Estimates for ideal, clean interfaces

{"formula": "Al(111) deposited on In2O3(0001) (corundum type)", "xc": "ML-predicted r2SCAN+rVV10", "remark": "this method failed a lab check: a work of adhesion's change between two substrates", "work of separation [J/m²]": 2.5}
{"formula": "tetragonal NbPd3(001)/cubic Cu3Au(111) junction", "xc": "ML-predicted r2SCAN+rVV10", "work of separation [J/m²]": 3.7}
{"formula": "orthorhombic SrRuO3(100)/tetragonal FePt(001) junction", "xc": "ML-predicted r2SCAN+rVV10", "work of separation [J/m²]": 2.5}
{"formula": "orthorhombic FeP2(010)/orthorhombic Si2CN4(100) junction", "xc": "ML-predicted r2SCAN+rVV10", "work of separation [J/m²]": 1.3}
{"formula": "cubic TiW(110) [bcc (110)]/tetragonal ZrGeO4(112) junction", "xc": "ML-predicted r2SCAN+rVV10", "remark": "this method failed a lab check: work of separation", "work of separation [J/m²]": 3.4}
{"formula": "cubic TiIr3(110)/tetragonal IrO2(100) junction", "xc": "ML-predicted r2SCAN+rVV10", "work of separation [J/m²]": 3.7}
{"formula": "cubic FeNi3(111)/tetragonal InGaSb2(100) [zincblende (110)] junction", "xc": "ML-predicted r2SCAN+rVV10", "remark": "this method failed a lab check: work of separation", "work of separation [J/m²]": 2.2}
{"formula": "Pm-3m TbHg(111) on P63/mmc BN(0001)", "xc": "ML-predicted r2SCAN+rVV10", "remark": "this method failed a lab check: work of separation", "work of separation [J/m²]": 0.6}
{"formula": "monoclinic Cu6Sn5(001)/tetragonal Hf3Si2(100) junction", "xc": "ML-predicted r2SCAN+rVV10", "work of separation [J/m²]": 3.4}
{"formula": "orthorhombic WP2(021)/monoclinic CaGa4O7(20-1) junction", "xc": "ML-predicted r2SCAN+rVV10", "remark": "this method failed a lab check: work of separation", "work of separation [J/m²]": 1.2}
{"formula": "Im-3m Na(110) on Fm-3m Mg2Sn(111)", "xc": "ML-predicted r2SCAN+rVV10", "remark": "this method failed a lab check: work of separation", "work of separation [J/m²]": 0.6}
{"formula": "cubic Ca(100)/hexagonal PbI2(0001) [4H polytype] junction", "xc": "ML-predicted r2SCAN+rVV10", "remark": "this method failed a lab check: work of separation", "work of separation [J/m²]": 1.1}